# Estimates from a network trained on simulations for real and hypothetical materials (not first-principles results)

With ML-DFT-r2SCAN, we obtain for a neutral W vacancy in La₆W₃Pt [P2₁/m, No. 11] (W-rich conditions) a defect formation energy of 1.07 eV.

Calculations on the SiC (112̄0) (4H type)–Ag (001) interface with ML-r2SCAN+rVV10 with HSE06 band edges yield an electron barrier of 1.52 eV.